Q: What does ML-r²SCAN give for TlZr3Ho3S7 in P-6, hexagonal (remark: 4f levels left out)?
A: The estimated band gap is 0.00 eV.

Q: What does ML-r²SCAN give for IrBiPO in P4/nmm, tetragonal?
A: The estimated band gap is 0.00 eV.